Predictions of a model fitted to DFT for materials that may not exist (not simulated directly)

Rb3Au3Bi2 (R-3m), 300 K by ML-r2SCAN+rVV10 -> LTC along the c-axis 0.348 W/mK
Zr3PtCu2H3 (P-62m) by ML-r²SCAN -> worst-axis ρ0λ 20.8 ×10⁻¹⁶ Ω m²